Estimated by a model fitted to DFT

* HfO2 (hafnium oxide) (No. 29), Lu_Hf-Hf_i: surrogate HSE06 (remark: shallow levels aren't counted) E(1-/2-) - E_VBM 5.27 eV
* monoclinic zirconia, La_Zr-N_i: ML-estimated HSE06 (remark: shallow levels aren't counted) E(3+/2+) - E_VBM 0.44 eV
* Si (silicon), Fe_i-N_i: ML-predicted HSE06 (remark: shallow levels aren't counted) E(1+/0) - E_VBM 0.55 eV
* wurtzite ZnO (P63mc), vacancy of Zn next to interstitial Co: ML-estimated HSE06 (remark: shallow levels aren't counted) E(1+/0) - E_VBM 1.17 eV
* wurtzite AlN (P63mc), vacancy of N next to interstitial Li: ML-estimated HSE06 (remark: shallow levels aren't counted) E(1-/2-) - E_VBM 5.51 eV
* α-calcium fluoride, Ba_Ca-F_Ca: ML-HSE06 (remark: shallow levels aren't counted) E(3+/2+) - E_VBM 1.66 eV
* quartz (silica) (No. 154), V_Si-H_i: ML-HSE06 (remark: shallow levels aren't counted) E(1+/0) - E_VBM 2.2 eV
* BN (F-43m), P on N's site next to Zr on B's site: surrogate HSE06 (remark: shallow levels aren't counted) E(2+/1+) - E_VBM 0.26 eV